# Values estimated by a neural network

With ML-r2SCAN+rVV10, we obtain for PtGeAs [C2] a B of 129 GPa.
With ML-r2SCAN+rVV10, we obtain for Pt3Y8Te4S [#166] a B of 72 GPa.
Calculations on SnGdLi [#186] with ML-r²SCAN yield a B of 53 GPa.
Calculations on ordered YAs0.5P0.5 [#123] with ML-r2SCAN+rVV10 yield a B of 87 GPa.
Calculations on La2NpS5 [Pnma] with ML-r²SCAN yield a B of 75 GPa.
Calculations on AlAgH4 [#14] with ML-r2SCAN+U yield a B of 28 GPa.
Calculations on Zr4TaRu5 [P4/mmm] with ML-r²SCAN yield a B of 205 GPa.
With ML-r²SCAN, we obtain for PdMg2 [#227] a B of 74 GPa.
Calculations on SnSc2Li2Ge [#25] with ML-r²SCAN yield a B of 59 GPa.
With ML-r2SCAN+rVV10, we obtain for Th2As3S [#51] a B of 100 GPa.
With ML-r²SCAN, we obtain for Pd5Co4Sr [#123] a B of 132 GPa.
With ML-r2SCAN+rVV10, we obtain for Cs4Sb2O5 [#8] a B of 22 GPa.